ML estimates for known or invented materials.

ML-r2SCAN run on Fr2MnN2O4F2 (space group No. 64) finished: energy offset between the first and second valence bands = 0.01 eV
ML-r2SCAN+rVV10 run on Na11H12Se5 (space group P1) finished: energy offset between the first and second valence bands = 0.02 eV